Estimates for ideal, clean interfaces

At the surrogate r²SCAN+rVV10 level, bcc Mo(100) grown on cubic Pd3Sn(100) shows a work of separation of 4.28 J/m2. At the surrogate r²SCAN+rVV10 level, orthorhombic W2C(101) grown on cubic K2PtCl6(111) (remark: this method failed a lab check: work of separation) shows a work of separation of 1.78 J/m2. At the surrogate r²SCAN+rVV10 level, Fm-3m Na2Se(110) on P-3m1 SnS2(0001) shows a work of separation of 0.29 J/m2. According to surrogate r²SCAN+rVV10, cubic SrMg(100) grown on hexagonal NbAu2(10-11) has a work of separation of 2.67 J/m2.